Machine-learning estimates, not calculations

Calculations on the complex formed by an interstitial Be atom and a substitutional In impurity in diamond-cubic Ge (Fd-3m) with ML-hybrid DFT (HSE06) yield a binding energy (Fermi level in the middle of the gap, isolated defects minus complex) of 0.86 eV.

With ML-hybrid DFT (HSE06), we obtain for the complex formed by an interstitial Fe atom and F on the O site in argutite (GeO2) a binding energy (Fermi level in the middle of the gap, isolated defects minus complex) of -0.4 eV.

Calculations on Al on In's site next to interstitial Li in bixbyite In2O3 (Ia-3) with estimated hybrid DFT (HSE06) yield a binding energy (neutral defects, isolated defects minus complex) of 0.2 eV.

Calculations on In on Si's site next to interstitial Cl in diamond cubic Si (Fd-3m) with surrogate hybrid DFT (HSE06) yield a binding energy (In_Si (q = -1) + Cl_i (q = +1) ⇌ (In_Si-Cl_i) (q = 0), isolated defects minus complex) of 0.73 eV.

With estimated hybrid DFT (HSE06), we obtain for Nb on Zr's site next to W on Zr's site in monoclinic ZrO2 (P21/c) a binding energy (Nb_Zr (q = +1) + W_Zr (q = +1) ⇌ (Nb_Zr-W_Zr) (q = +2), isolated defects minus complex) of -0.06 eV.

With ML-hybrid DFT (HSE06), we obtain for the complex formed by an interstitial K atom and La on the Al site in wurtzite AlN a binding energy (La_Al (q = 0) + K_i (q = -1) ⇌ (La_Al-K_i) (q = -1), isolated defects minus complex) of 0.59 eV.

Calculations on the complex formed by Li on the Si site and B on the Si site in α-quartz SiO2 (P3221) with estimated hybrid DFT (HSE06) yield a binding energy (B_Si (q = -1) + Li_Si (q = -3) ⇌ (B_Si-Li_Si) (q = -4), isolated defects minus complex) of -2.13 eV.

Calculations on Cl on Se's site next to W on Zn's site in zinc-blende ZnSe (F-43m) with ML-predicted hybrid DFT (HSE06) yield a binding energy (Cl_Se (q = +1) + W_Zn (q = +1) ⇌ (Cl_Se-W_Zn) (q = +2), isolated defects minus complex) of -0.14 eV.